According to ML-DFT-r2SCAN, Y3Hf3Fe6Ir3O22 (C222) has an elastic constant (C12) of 129 GPa.

At the ML-DFT-r2SCAN level, HfV2Ge6 (C222) shows an elastic constant (C12) of 54 GPa.

At the ML-r²SCAN+rVV10 level, Y(HCO2)3 (R-3c) shows an elastic constant (C12) of 40 GPa.

At the ML-DFT-r2SCAN level, Pd5Pt2In2 (C2/m) shows an elastic constant (C12) of 155 GPa.

According to ML-DFT-r2SCAN, Co3P (Cmcm) has an elastic constant (C12) of 160 GPa.

According to ML-DFT-r2SCAN, V2CrCoIr2Al2 (P-4m2) has an elastic constant (C12) of 96 GPa.

According to ML-DFT-r2SCAN, ScPd7 (I4/mmm) has an elastic constant (C12) of 147 GPa.

According to ML-DFT-r2SCAN, Ba4B6O19 (I23) has an elastic constant (C12) of 35 GPa.